Approximate values: calculated results with some random noise added.

The table lists the approximate hybrid DFT (HSE06) (-/0) acceptor level below the conduction band for Hf at the Al position (Hf(Al)) in AlN (aluminum nitride) as -0.15 eV.
Modelling In0.5Al0.5As0.1875P0.8125/In0.1875Al0.8125P0.875Sb0.125 on GaAs(001) with approximate HSE06+SOC, one finds that the Ec(In0.1875Al0.8125P0.875Sb0.125) - Ec(In0.5Al0.5As0.1875P0.8125) is about 0.05 eV.
Here the barrier to long-range migration in three dimensions for N migration by the vacancy mechanism in ZnSe (F-43m, zinc-blende, on Se's site, paired with a vacancy of Se, charge +1) is given by approximate DFT (r2SCAN) as 2.28 eV.
The approximate DFT (r2SCAN) value of the upper limit of the migration energy for three-dimensional diffusion for diffusion of Sn-site Ta via Sn vacancies in SnO2 (tin dioxide) (P42/mnm, no. 136, rutile, q=-3) is about 5.08 eV.
Density functional theory with approximate DFT (r2SCAN) puts the grain boundary segregation energy for the lowest-energy site for copper containing dissolved sulfur at 800 kelvin at about -0.93 eV.
Modelling the Ru(11-24) GB with O_i at site 2 with approximate LDA (VASP, on a learned potential's structure, mesh ang: 32), one finds that the segregation energy per point defect is about -1.48 eV.
What does approximate HSE06+SOC give for the Ec(In0.375Al0.625P) - Ec(GaP) of the GaP–In0.375Al0.625P heterointerface on GaP(001)? -0.45 eV.
The entry for monolayer LaOCl stacked on monolayer HfNCl records the approximate r²SCAN+rVV10 with HSE06 band edges Ec(LaOCl) - Ec(HfNCl) as about 2.22 eV.
Going by approximate DFT (r2SCAN), the metastable (2+/3+) triple donor level above the valence band for F on O's site next to N on O's site in monoclinic HfO2 (P21/c) should be 0.39 eV.
[approximate hybrid DFT (HSE06)] The segregation energy from bulk Si for Al_Si at the GaP/Si(001) heterointerface (impurity sheet density 1.69×10¹⁴ cm⁻²) is -1.08 eV.
For the Ec(CaO) - Ec(Y2GeO5) of the CaO(100)/Y2GeO5(10-1) interface, approximate r²SCAN+rVV10 with HSE06 band edges yields about 0.95 eV.
Modelling monolayer ZrS3 stacked on monolayer WS2 with approximate r²SCAN+rVV10 with HSE06 band edges, one finds that the Ec(ZrS3) - Ec(WS2) is -0.31 eV.
In this work, the barrier to long-range migration in three dimensions for diffusion of Ni-site Ge via Ni vacancies in Ni (nickel) at the approximate DFT (r2SCAN) level is 1.85 eV.
Note on Pt migration by the vacancy mechanism in Ni (Fm-3m, fcc, on Ni's site, paired with a vacancy of Ni): formation energy of a vacancy with approximate DFT (r2SCAN) is about 1.88 eV.
The short answer is that the approximate r²SCAN+rVV10 with HSE06 band edges Ev(ZnGeAs2) - Ev(BeO) for the ZnGeAs2(101)/BeO(10-10) interface is about 4.0 eV.
Q: What is the approximate hybrid DFT (HSE06) Eb for Fermi energy at mid-gap (> 0 is attractive) for a Mg–N defect pair (Mg(Zn)–N(O)) in ZnO (zinc oxide)? A: -0.17 eV.
The approximate hybrid DFT (HSE06) data give the dopant energy at the interface relative to that in bulk Si0.5Ge0.5 for substitutional Be on Ge or Si sites at the Si0.5Ge0.5/Si(001) interface (impurity sheet density 1.69×10¹⁴ cm⁻²) (remark: the alloy is an ordered stand-in) as 0.1 eV.
For Ga on Al's site next to Zn on Al's site in alpha-Al2O3 (R-3c), we find the approximate hybrid DFT (HSE06) (-/0) acceptor level below the conduction band to be about 7.13 eV.
